Machine-learning estimates, not calculations

When a defect pair of interstitial iron and a substitutional carbon impurity at the oxygen site in monoclinic HfO2 is calculated with estimated HSE, the binding energy (energy cost of separating the pair) for C_{O}^2- + Fe_{i}^0 ⇌ (C_{O}-Fe_{i})^2- is 0.65 eV. We ran ML-predicted HSE on In on Zr's site next to Si on Hf's site in HfZrO4 in Pc (an ordered alloy) and found that its binding energy (energy cost of separating the pair) for In_{Zr}^- + Si_{Hf}^+ ⇌ (In_{Zr}-Si_{Hf})^0 is 0.44 eV. We ran ML-estimated HSE on Al on La's site next to Ca on La's site in hexagonal La2O3 in P-3m1 and found that its binding energy (energy cost of separating the pair) for Al_{La}^+ + Ca_{La}^0 ⇌ (Al_{La}-Ca_{La})^+ is 0.42 eV. When As on Ge's site next to Li on Ge's site in rutile GeO2 in P42/mnm is calculated with ML-HSE, the binding energy (energy cost of separating the pair) for As_{Ge}^+ + Li_{Ge}^+ ⇌ (As_{Ge}-Li_{Ge})^2+ is 0.16 eV. When Y on Ga's site next to interstitial O in beta-Ga2O3 in C2/m is calculated with ML-predicted HSE, the binding energy (energy cost of separating the pair) for Y_{Ga}^0 + O_{i}^+ ⇌ (Y_{Ga}-O_{i})^+ is 0.37 eV. When Ge on Mg's site next to Ti on Mg's site in MgO in Fm-3m is calculated with ML-HSE, the binding energy (energy cost of separating the pair) for Ge_{Mg}^- + Ti_{Mg}^0 ⇌ (Ge_{Mg}-Ti_{Mg})^- is 0.63 eV. We ran ML-HSE on a defect pair of a substitutional vanadium impurity at the silicon site and a substitutional indium impurity at the silicon site in 4H-SiC in #186 and found that its binding energy (energy cost of separating the pair) for Fermi energy at mid-gap is 0.21 eV. We ran surrogate HSE on a defect pair of a substitutional lanthanum impurity at the aluminum site and a substitutional gallium impurity at the aluminum site in θ-Al2O3 and found that its binding energy (energy cost of separating the pair) for Ga_{Al}^0 + La_{Al}^0 ⇌ (Ga_{Al}-La_{Al})^0 is 0.03 eV. We ran surrogate HSE on a defect pair of a substitutional tantalum impurity at the indium site and a substitutional iron impurity at the indium site in CuAu-I ordered In0.5Ga0.5As in #115 (ordered mixed crystal) and found that its binding energy (energy cost of separating the pair) for Fermi energy at the conduction band edge is 0.34 eV. When a defect pair of a substitutional zirconium impurity at the gallium site and a substitutional carbon impurity at the gallium site in wurtzite GaN is calculated with ML-estimated HSE, the binding energy (energy cost of separating the pair) for neutral pair from neutral constituents is 0.79 eV. When a defect pair of interstitial lithium and interstitial chlorine in diamond cubic Si in #227 is calculated with ML-estimated HSE, the binding energy (energy cost of separating the pair) for Fermi energy at mid-gap is -0.04 eV. When Ca on Zn's site next to interstitial Co in wurtzite ZnO in P63mc is calculated with ML-HSE, the binding energy (energy cost of separating the pair) for Ca_{Zn}^0 + Co_{i}^3+ ⇌ (Ca_{Zn}-Co_{i})^3+ is 0.16 eV. We ran surrogate HSE on a defect pair of interstitial nitrogen and a substitutional platinum atom in cubic diamond (C) and found that its binding energy (energy cost of separating the pair) for Pt_{C}^0 + N_{i}^0 ⇌ (Pt_{C}-N_{i})^0 is 2.84 eV. When a defect pair of a missing molybdenum atom and a substitutional nitrogen impurity at the sulfur site in 2H-MoS2 in #194 is calculated with estimated HSE, the binding energy (energy cost of separating the pair) for neutral pair from neutral constituents is 0.45 eV. When a defect pair of a substitutional rhenium impurity at the silicon site and a substitutional carbon impurity at the silicon site in β-Si3N4 is calculated with ML-estimated HSE, the binding energy (energy cost of separating the pair) for C_{Si}^0 + Re_{Si}^+ ⇌ (C_{Si}-Re_{Si})^+ is 0.66 eV. When a defect pair of a substitutional nitrogen impurity at the phosphorus site and a substitutional gallium impurity at the phosphorus site in zinc blende InP is calculated with ML-HSE, the binding energy (energy cost of separating the pair) for Ga_{P}^- + N_{P}^0 ⇌ (Ga_{P}-N_{P})^- is 0.26 eV.